Estimates for ideal, clean interfaces

We ran ML-r²SCAN+rVV10 on an Ir3Si(001)/TaN(10-10) [P-62m] stack and found that its W_sep is 4.58 J/m². When a TiB(001)/OsSi(100) stack is calculated with ML-r²SCAN+rVV10 (remark: this method failed a lab check: work of separation), the W_sep is 4.63 J/m². We ran ML-r²SCAN+rVV10 on a cubic La(110)/ScSe(100) stack and found that its W_sep is 1.25 J/m². We ran ML-r²SCAN+rVV10 on a TmIn3(110)/VNi3(112) stack and found that its W_sep is 2.96 J/m². We ran ML-r²SCAN+rVV10 on Ca(001) on LiTaO3(11−20) (lithium niobate structure) (remark: this method failed a lab check: a work of adhesion's change between two substrates) and found that its W_sep is 1.59 J/m². When a Pd4Se(100)/CoSn2(110) stack is calculated with ML-r²SCAN+rVV10, the W_sep is 3.07 J/m². We ran ML-r²SCAN+rVV10 on a ZrGe2(001)/ε-GaSe(0001) stack (remark: this method failed a lab check: work of separation) and found that its W_sep is 0.44 J/m². We ran ML-r²SCAN+rVV10 on a MgTe(10-10)/hexagonal CdS(11-20) stack and found that its W_sep is 0.54 J/m². We ran ML-r²SCAN+rVV10 on P-3m1 Sb2Te(0001) on Fm-3m Cs2ZrCl6(100) (remark: this method failed a lab check: work of separation) and found that its W_sep is 0.12 J/m². We ran ML-r²SCAN+rVV10 on a ZrRu(110)/cubic CdS(100) stack (remark: this method failed a lab check: work of separation) and found that its W_sep is 2.48 J/m². When P63/mmc SrIn2P2(0001) on P-31m CaSb2O6(10-11) is calculated with ML-r²SCAN+rVV10, the W_sep is 1.69 J/m². We ran ML-r²SCAN+rVV10 on a MgMoN2(0001)/MnPS3(001) stack and found that its W_sep is 0.97 J/m².